Neural-network predictions for possibly hypothetical materials (not simulated directly)

When IrRh6In5 in Cmmm, no. 65 is calculated with ML-r²SCAN, the mean sound speed is 2.72 km/s.